Estimated by a model fitted to DFT

With surrogate DFT-HSE06, we obtain for Si_O-N_i in baddeleyite-type HfO2 (remark: shallow levels aren't counted) an ε(3-/5-) − E_v of 4.56 eV.

Calculations on Sn_Zn-Cr_i in wurtzite ZnO [P6_3mc, No. 186] with ML-estimated DFT-HSE06 yield a pair binding energy for Sn_Zn[+] + Cr_i[0] + e⁻ -> (Sn_Zn–Cr_i)[0] (energy cost of separating the pair) of 0.65 eV.

Calculations on Al_Zn-Va_Zn in zincblende ZnSe with ML-predicted DFT-HSE06 (remark: shallow levels aren't counted) yield an ε(+/0) − E_v of 0.33 eV.

Calculations on Al on Hf's site next to Se on O's site in HfZrO4 [Pc] (an ordered alloy) with ML-predicted DFT-HSE06 yield a pair binding energy for Al_Hf[+] + Se_O[4+] -> (Al_Hf–Se_O)[5+] (energy cost of separating the pair) of 3.94 eV.

Calculations on O migration by the vacancy mechanism in NiSi2 [Fm-3m] (fluorite-type, on Ni's site, paired with a vacancy of Ni) with ML-DFT-r2SCAN yield a migration barrier of 2.94 eV.

With ML-predicted DFT-HSE06, we obtain for Cl on O's site next to interstitial Be in bixbyite In2O3 [Ia-3] (remark: shallow levels aren't counted) an ε(3+/+) − E_v of 2.52 eV.

With surrogate DFT-HSE06, we obtain for N on C's site next to interstitial Li in C [Fd-3m] a pair binding energy for N_C[+] + Li_i[+] -> (N_C–Li_i)[2+] (energy cost of separating the pair) of -0.99 eV.

Calculations on interstitial Li next to interstitial Na in alpha-Al2O3 [R-3c] with estimated DFT-HSE06 (remark: shallow levels aren't counted) yield an ε(2+/0) − E_v of 6.81 eV.

With ML-estimated DFT-HSE06, we obtain for In on Ga's site next to Na on Ga's site in beta-Ga2O3 [C2/m] a pair binding energy for In_Ga[0] + Na_Ga[-] -> (In_Ga–Na_Ga)[-] (energy cost of separating the pair) of 0.03 eV.

Calculations on Mo migration by the vacancy mechanism in SiC [P63mc] (4H, on C's site, paired with a vacancy of C, charge -2) with estimated DFT-r2SCAN yield a migration barrier of 4.12 eV.

Calculations on Se_N-Va_Si in beta-Si3N4 [P6_3/m, No. 176] with surrogate DFT-HSE06 (remark: shallow levels aren't counted) yield an ε(2+/+) − E_v of 0.12 eV.

Calculations on Fe hopping between interstitial positions in HfSiO4 [I4_1/amd, No. 141] (zircon-type, q = +1) with ML-estimated DFT-HSE06 yield a migration barrier of 0.47 eV.

Calculations on Sr on Ti's site next to Te on O's site in anatase TiO2 [I41/amd] with ML-predicted DFT-HSE06 yield a pair binding energy for Fermi level in the middle of the gap (energy cost of separating the pair) of 1.09 eV.

Calculations on Va_N-Cu_i in sinoite (Si2N2O) with estimated DFT-HSE06 yield a pair binding energy for Va_N[-] + Cu_i[-] -> (Va_N–Cu_i)[2-] (energy cost of separating the pair) of 1.66 eV.

Calculations on Mg on Ge's site next to interstitial N in rutile GeO2 [P42/mnm] with ML-estimated DFT-HSE06 yield a pair binding energy for Mg_Ge[-] + N_i[+] -> (Mg_Ge–N_i)[0] (energy cost of separating the pair) of 2.45 eV.

Calculations on As_Zr-Li_i in monoclinic ZrO2 [P2_1/c, No. 14] with ML-DFT-HSE06 yield a pair binding energy for neutral pair from neutral constituents (energy cost of separating the pair) of 2.83 eV.

Calculations on Fe migration by the vacancy mechanism in GaN [P63mc] (wurtzite, on Ga's site, paired with a vacancy of Ga, charge -2) with estimated DFT-r2SCAN yield a migration barrier of 2.24 eV.

With estimated DFT-HSE06, we obtain for Au_Si-Ni_i in diamond cubic Si [Fd-3m, No. 227] a pair binding energy for Au_Si[-] + Ni_i[0] -> (Au_Si–Ni_i)[-] (energy cost of separating the pair) of 0.71 eV.

With ML-estimated DFT-HSE06, we obtain for C_O-O_Mg in periclase (MgO) a pair binding energy for C_O[0] + O_Mg[0] -> (C_O–O_Mg)[0] (energy cost of separating the pair) of 3.82 eV.

With ML-estimated DFT-HSE06, we obtain for Ga on As's site next to Nb on B's site in cubic BAs [F-43m] (remark: shallow levels aren't counted) an ε(0/-) − E_v of 1.54 eV.

With ML-estimated DFT-HSE06, we obtain for Ag_Mo-O_S in molybdenite (MoS2) [P6_3/mmc, No. 194] (remark: shallow levels aren't counted) an E_c − ε(0/-) of 1.06 eV.

With ML-DFT-r2SCAN, we obtain for Ga-vacancy-assisted migration of Ga-site P in GaAs [F-43m, No. 216] (zinc-blende, q = -1) a migration barrier of 2.72 eV.

With surrogate DFT-HSE06, we obtain for Mg_Al-Se_O in rhombohedral perovskite LaAlO3 a pair binding energy for neutral pair from neutral constituents (energy cost of separating the pair) of 1.31 eV.

Calculations on Ni hopping between interstitial positions in SrTiO3 [I4/mcm, No. 140] (tetragonal, q = +2) with estimated DFT-HSE06 yield a migration barrier of 2.02 eV.

With ML-predicted DFT-HSE06, we obtain for a complex of P on the Si site and an interstitial vanadium atom in quartz (SiO2) [P3_221, No. 154] (remark: shallow levels aren't counted) an E_c − ε(2+/+) of 4.5 eV.

With surrogate DFT-HSE06, we obtain for Nb_B-Na_i in zincblende BN a pair binding energy for Nb_B[+] + Na_i[+] -> (Nb_B–Na_i)[2+] (energy cost of separating the pair) of -0.09 eV.

With estimated DFT-r2SCAN, we obtain for F migration by the interstitial mechanism in Rh [Fm-3m] (fcc) a migration barrier of 0.81 eV.

With estimated DFT-HSE06, we obtain for Sc_W-Se_S in tungstenite (WS2) [P6_3/mmc, No. 194] a pair binding energy for Sc_W[2-] + Se_S[0] -> (Sc_W–Se_S)[2-] (energy cost of separating the pair) of -0.03 eV.

Calculations on C on N's site next to La on Al's site in wurtzite AlN [P63mc] with surrogate DFT-HSE06 (remark: shallow levels aren't counted) yield an ε(3+/+) − E_v of 0.69 eV.

Calculations on Si_Ga-O_i in InGaZnO4 [P2/m, No. 10] (ordered alloy phase) with estimated DFT-HSE06 yield a pair binding energy for Si_Ga[+] + O_i[2-] -> (Si_Ga–O_i)[-] (energy cost of separating the pair) of 0.98 eV.

With estimated DFT-HSE06, we obtain for Ba_In-Cl_i in cubic InP [F-43m, No. 216] a pair binding energy for neutral pair from neutral constituents (energy cost of separating the pair) of 1.41 eV.

Calculations on Cu_Sn-Lu_Sn in alpha-SnO [P4/nmm, No. 129] with estimated DFT-HSE06 yield a pair binding energy for neutral pair from neutral constituents (energy cost of separating the pair) of 0.55 eV.